Estimates for ideal, clean interfaces

surrogate r2SCAN+rVV10 predicts that AlB2-type YbSi2 (10-11) on top of cubic Si (110) (remark: this method failed a lab check: work of separation) has an interface separation energy of 2.08 J/m².
surrogate r2SCAN+rVV10 gives orthorhombic BaAg2 (112) on top of rock-salt NdSb (100) an interface separation energy of 0.99 J/m².
surrogate r2SCAN+rVV10 gives P4132 Nb3Al2C(100) on P4/mbm KAlF4(001) (remark: this method failed a lab check: work of separation) an interface separation energy of 0.54 J/m².
surrogate r2SCAN+rVV10 predicts that hexagonal TaSi2 (0001) on top of cubic ZnSe (111)A (remark: this method failed a lab check: work of separation) has an interface separation energy of 1.18 J/m².
surrogate r2SCAN+rVV10 predicts that Fd-3m LaPt2(111) on Fm-3m PbF2(111) (remark: this method failed a lab check: work of separation) has an interface separation energy of 1.46 J/m².
surrogate r2SCAN+rVV10 gives perovskite PrScO3 (100) on top of tetragonal CdZnTe2 (100) [zincblende (110)] an interface separation energy of 0.56 J/m².
surrogate r2SCAN+rVV10 predicts that cubic ZrIr3 (111) on top of cubic PtAl (110) has an interface separation energy of 3.82 J/m².
surrogate r2SCAN+rVV10 gives Td-TaIrTe4 (001) on top of rhombohedral Sb2Te2Se (0001) (remark: this method failed a lab check: work of separation) an interface separation energy of 0.27 J/m².
surrogate r2SCAN+rVV10 predicts that Ni(111) on Mo2C(110) (ζ-Fe2N structure) (remark: this method has passed no lab check, and failed one on pairs that react) has a work of interfacial separation per unit area of 3.94 J/m².
surrogate r2SCAN+rVV10 gives WC-type ZrTe (10-11) on top of tetragonal YPO4 (110) (remark: this method failed a lab check: work of separation) an interface separation energy of 1.08 J/m².
surrogate r2SCAN+rVV10 gives Cr(110) on ReO3(110) (rhenium trioxide structure) (remark: this method has passed no lab check, and failed one on pairs that react) a work of interfacial separation per unit area of 2.44 J/m².
surrogate r2SCAN+rVV10 predicts that Fm-3m Pt(111) on Fd-3m LaNi2(111) has an interface separation energy of 4.06 J/m².